Machine-learning estimates for materials that may not exist

| formula | symmetry | case | method | formation energy [eV] |
|---|---|---|---|---|
| MnCoSi5C | #8 | V(Co)×, cobalt-rich environment | ML-DFT-r2SCAN | 2.68 |
| Pb4SnSe5 | #166 | V(Se)×, selenium-rich environment | ML-r²SCAN+rVV10 | 2.47 |
| Sr2TeSe | #194 | V(Se)×, selenium-rich environment | ML-r²SCAN+rVV10 | 5.27 |
| Zr3Zn4Fe2 | #189 | V(Zn)×, zinc-rich environment | ML-DFT-r2SCAN | 1.53 |
| La3CuSiS7 | #173 | V(S)×, sulfur-rich environment | ML-DFT-r2SCAN | 3.17 |
| AgCdInSe3 | #9 | V(Ag)×, silver-rich environment | ML-r²SCAN+rVV10 | 0.68 |
| Nb12Sn3Te | #47 | V(Nb)×, niobium-rich environment | ML-r²SCAN+rVV10 | 1.68 |
| AgCd2AlSe4 | #121 | V(Al)×, aluminum-rich environment | ML-r²SCAN+rVV10 | 5.04 |
| Li2MgPt3 | #191 | V(Pt)×, platinum-rich environment | ML-DFT-r2SCAN | 1.73 |
| Sc6FeTe2 | #189 | V(Te)×, tellurium-rich environment | ML-DFT-r2SCAN | 4.10 |
| NbVO5 | P42/m | neutral O vacancy, O-rich | ML-DFT-r2SCAN | 3.21 |
| FeAg2NbSe4 | #111 | V(Fe)×, iron-rich environment | ML-r²SCAN+rVV10 | 0.83 |
| Ti3Mo2Ga | #65 | V(Ga)×, gallium-rich environment | ML-DFT-r2SCAN | 3.13 |
| Y3TiSb5 | #193 | V(Ti)×, titanium-rich environment | ML-r²SCAN+rVV10 | 2.38 |
| Li2SnO3 | C2/c | neutral O vacancy, O-rich | ML-DFT-r2SCAN | 4.41 |
| LaCu3Ga2 | #65 | V(Cu)×, copper-rich environment | ML-DFT-r2SCAN | 0.67 |
| MgPt3 | #139 | V(Pt)×, platinum-rich environment | ML-DFT-r2SCAN | 1.25 |
| CuZn2BSe4 | I-42m | neutral Se vacancy, Se-rich | ML-DFT-r2SCAN | 3.24 |
| Mn6Tc9Sn5 | #59 | V(Tc)×, technetium-rich environment | ML-DFT-r2SCAN | 0.55 |
| Cu2MnSiTeS3 | Cm | neutral Cu vacancy, Cu-rich | ML-DFT-r2SCAN | 0.37 |
| LaTaSnH | #129 | V(La)×, lanthanum-rich environment | ML-DFT-r2SCAN | 4.05 |
| Be4Zn2InTe6As | C2 | neutral Te vacancy, Te-rich | ML-r²SCAN+rVV10 | 2.91 |
| YRh5As2 | #71 | V(Y)×, yttrium-rich environment | ML-DFT-r2SCAN | 4.93 |
| HfFe5PdW2 | Pmm2 | neutral Pd vacancy, Pd-rich | ML-DFT-r2SCAN | 2.30 |
| Zn2VAl | Fm-3m | neutral Zn vacancy, Zn-rich | ML-DFT-PBEsol | 0.76 |
| NaGdSe2 | R-3m | neutral Se vacancy, Se-rich | ML-r²SCAN+rVV10 | 4.92 |
| Sb2Se5 (antimony pentaselenide) | #87 | V(Se)×, selenium-rich environment | ML-r²SCAN+rVV10 | 0.57 |
| Hf2SiO6 | #15 | V(O)×, oxygen-rich environment | ML-DFT-r2SCAN | 6.08 |
| Sr3GeO3 | #11 | V(O)×, oxygen-rich environment | ML-DFT-r2SCAN | 5.78 |
| Sc3TcN4 | #221 | V(N)×, nitrogen-rich environment | ML-DFT-r2SCAN | 1.92 |
| FePd2Ir | #59 | V(Fe)×, iron-rich environment | ML-DFT-r2SCAN | 1.69 |
| Sr2GeAsN | R3 | neutral Sr vacancy, Sr-rich | ML-DFT-r2SCAN | 3.81 |